Pm-3m ScPt3(110) on F-43m AlSb(110) / ML-r2SCAN+rVV10 (remark: this method failed a lab check) / work of separation: 3.19 J/m²
tetragonal MgF2(101) on rhombohedral Ge4As2Te7(0001) / ML-r2SCAN+rVV10 (remark: this method failed a lab check) / work of separation: 0.23 J/m²
hexagonal Nd(0001) on cubic Ta3Al2C(100) / ML-r2SCAN+rVV10 (remark: this method failed a lab check) / work of separation: 3.20 J/m²
hexagonal Ti5Si3(10-10) on rhombohedral NaHoS2(10-14) / ML-r2SCAN+rVV10 (remark: this method failed a lab check) / work of separation: 1.55 J/m²